a-HfSiO₄/Co₃Hf interface, interfacial oxygen 7 nm⁻² by ML-DFT (r2SCAN) (remark: a learned potential made the glass) -> unrelaxed work of separation 2.18 J/m²
a-HfSiO₄/PdZr interface, interfacial oxygen 7 nm⁻² by ML-DFT (r2SCAN) (remark: a learned potential made the glass) -> unrelaxed work of separation 2.55 J/m²
a-ZrO₂/AuBa interface, interfacial oxygen 2 nm⁻² by ML-DFT (r2SCAN) (remark: a learned potential made the glass) -> unrelaxed work of separation 2.48 J/m²
a-ZrO₂/Au₃Lu interface by ML-DFT (r2SCAN) (remark: a learned potential made the glass) -> unrelaxed work of separation 2.07 J/m²
a-ZrO₂/crystalline Y interface by ML-DFT (r2SCAN) (remark: a learned potential made the glass) -> unrelaxed work of separation 5.00 J/m²
crystalline HfAuN2 on amorphous ZrO2 by ML-DFT (r2SCAN) (remark: a learned potential made the glass) -> unrelaxed work of separation 2.27 J/m²
a-HfO₂/crystalline Mg₃Mo interface by ML-DFT (r2SCAN) (remark: a learned potential made the glass) -> unrelaxed work of separation 2.35 J/m²
crystalline RuCa on amorphous ZrO2 by ML-DFT (r2SCAN) (remark: a learned potential made the glass) -> unrelaxed work of separation 3.78 J/m²